According to ML-r²SCAN with HSE06 band edges, a MgIn contact to ZnO(0001) (remark: this method failed a lab check) has a Schottky barrier to the conduction band of -0.26 eV.